Estimated by a model fitted to DFT

Calculations on a complex of substitutional chlorine on the silicon sublattice and indium replacing a silicon atom in diamond cubic Si with ML-estimated HSE06 (remark: shallow levels aren't counted) yield a +2/+1 level relative to the VBM of 0.59 eV.
With estimated HSE06, we obtain for one Na atom in place of a host Si atom next to one Mg atom in place of a host Si atom in hafnon, HfSiO4 a binding energy (positive if they attract) (Mg_Si(-2) + Na_Si(-3) → Mg_Si–Na_Si(-5)) of -1.96 eV.
Calculations on B on Sc's site next to Ga on Sc's site in cubic Sc2O3 (Ia-3) with ML-HSE06 (remark: shallow levels aren't counted) yield a transition level above valence band (0/-2) of 4.95 eV.
Calculations on a complex of Fe on the Ga site and Fe replacing a Ga atom in beta-Ga2O3 with ML-HSE06 yield a E_B (neutral) of 0.1 eV.
With surrogate HSE06, we obtain for Mg on Si's site next to Y on Zr's site in zircon-type ZrSiO4 a binding energy associated with Mg_Si(0) + Y_Zr(-1) → Mg_Si–Y_Zr(-1) of 0.33 eV.
With ML-estimated HSE06, we obtain for a complex of substitutional B on the Ga sublattice and Mg replacing an In atom in In0.5Ga0.5As, with In and Ga in alternate (001) planes (the real alloy is mostly random) an association energy for B_Ga(0) + Mg_In(-1) → B_Ga–Mg_In(-1) of 0 eV.
Calculations on a single Li interstitial in the first coordination shell of Mg substituting for Al in w-AlN with ML-predicted HSE06 yield a binding energy (positive if they attract) (Mg_Al(-1) + Li_i(+1) → Mg_Al–Li_i(0)) of 0.81 eV.
With ML-HSE06, we obtain for the nearest-neighbour configuration of one Au atom in place of a host Ge atom and a single Se atom replacing Ge in germanium (remark: shallow levels aren't counted) a ε(+1/0) referenced to the valence band edge of 0.25 eV.
Calculations on one Sn atom in place of a host Cu atom immediately neighbouring the O monovacancy in cuprite Cu2O with ML-predicted HSE06 yield a pair binding energy at total charge 0 of 0.67 eV.
With ML-HSE06, we obtain for substitutional Si on the Zr sublattice next to interstitial Co in monoclinic ZrO2 (remark: shallow levels aren't counted) a ε(+1/0) − E_V of 3.88 eV.
With estimated HSE06, we obtain for a complex of substitutional Mg on the Si site and one Sn atom in place of a host Si atom at nearest-neighbour separation in β-Si3N4 (remark: shallow levels aren't counted) a ε(-2/-4) − E_V of 4.94 eV.
Calculations on Mo substituting for Ti directly beside the B-on-Ti substitution in rutile TiO2 (P42/mnm) with surrogate HSE06 (remark: shallow levels aren't counted) yield a transition level above valence band (+2/+1) of 0.41 eV.
Calculations on Ga at a Mg site paired with interstitial Fe in MgO (Fm-3m) with surrogate HSE06 yield a reaction energy gain for Ga_Mg(-1) + Fe_i(0) → Ga_Mg–Fe_i(-1) of 0.7 eV.
With surrogate HSE06, we obtain for the Sc_Zn-V_Te pair in ZnTe (F-43m) a binding energy of the -1 complex of 0.75 eV.
With surrogate HSE06, we obtain for the nearest-neighbour configuration of Re on the Si sublattice and Sb occupying one Si site in SiGe, ordered as zinc blende (the real alloy is random) (remark: shallow levels aren't counted) an energy of the +2/+1 transition below the conduction band bottom of 0.74 eV.
With estimated HSE06, we obtain for the Ca-on-Y substitution immediately neighbouring Li substituting for Y in bixbyite Y2O3 a binding energy (attraction positive) for Ca_Y(-1) + Li_Y(-2) → Ca_Y–Li_Y(-3) of -0.39 eV.